Rough figures, taken from calculations and perturbed at random.

Approximate r²SCAN+rVV10 with HSE06 band edges predicts the electron injection barrier for Os(0001) on CaSnO3(001) (orthorhombic perovskite structure) to be 0.71 eV.
The approximate r²SCAN+rVV10 with HSE06 band edges prediction for the electron injection barrier of Co(0001) on WO3(010) (monoclinic tungsten trioxide structure) is 0.04 eV.
The entry for a Hf3Si2(100)/InN(10-10) Schottky contact (remark: this method failed a lab check: a barrier's change between two metals on one substrate) records the approximate r²SCAN+rVV10 with HSE06 band edges electron injection barrier as -0.7 eV.
Applied to the In2AsP–amorphous Hf0.8La0.2O1.9 interface (remark: a learned potential made the glass; this method failed its lab check), approximate r²SCAN with hybrid band edges gives the barrier height for electrons going from In2AsP to Hf0.8La0.2O1.9 as 3.26 eV.
The entry for a Nb5B6(010)/SrSe(100) Schottky contact (remark: this method failed a lab check: a barrier's change between two metals on one substrate) records the approximate r²SCAN+rVV10 with HSE06 band edges electron injection barrier as about 0.5 eV.
